Estimates, from a fitted model

# ML-estimated lattice thermal conductivity [W/(m K)]; ML-estimated energy of formation [eV per atom]
RuLiP6: 10.3, -0.48
GaNaS2: 2.64, -1.18
Sr0.98Fe4Sb11.28Ti0.8: 1.52, -0.25
HfSSe: 5.4, -1.63
ordered ZnTe0.75S0.25: 8.3, -0.69
AlTe: 4.77, -0.52
Ag2Cd0.6Hg0.4GeTe4: 0.405, -0.16
AsErPt: 2.90, -1.26